Predictions of a model fitted to DFT for real and hypothetical materials (not first-principles results)

| compound | theory | contact potential [eV] |
|---|---|---|
| I4/mcm CuAl2(101)/P42/mnm MoO2(001) | ML-r2SCAN+rVV10 | 0.31 |